Properties predicted by machine learning (not calculations).

Sr2Al2O5 [Pbam] was studied in ML-r2SCAN+rVV10, where its estimated bandgap energy equals 3.41 eV.
CaPd2Bi2 [P2_1/m] was studied in ML-DFT (r2SCAN), where its estimated bandgap energy equals 0.00 eV.
Within ML-optB86b-vdW, GeOTe [R-3] is found to have an estimated bandgap energy of 0.50 eV.
AlGaSn2Au6 [C2/m] was studied in ML-DFT (r2SCAN), where its estimated bandgap energy equals 0.00 eV.
Within ML-DFT (r2SCAN), NbWCo [Fddd] is found to have an estimated bandgap energy of 0.00 eV.
Within ML-DFT (r2SCAN), Re7Mo7Se8N8 [C2] is found to have an estimated bandgap energy of 0.00 eV.
Within ML-r2SCAN+rVV10, Ba2GaTiSe5 [Cmc2_1] is found to have an estimated bandgap energy of 0.54 eV.
Within ML-DFT (r2SCAN), C8H14N2O9Sr [C2/c] is found to have an estimated bandgap energy of 4.78 eV.
Sc4AuS2 [Cmcm] was studied in ML-DFT (r2SCAN), where its estimated bandgap energy equals 0.00 eV.
Within ML-DFT (r2SCAN), CsInC4 [P6/mmm] is found to have an estimated bandgap energy of 0.00 eV.
Within ML-r2SCANh, CaCd(AsO4)F [C2/c] is found to have an estimated bandgap energy of 4.62 eV.
Within ML-r2SCAN+rVV10, Fr2YNpTe4 [P2/m] is found to have an estimated bandgap energy of 1.00 eV.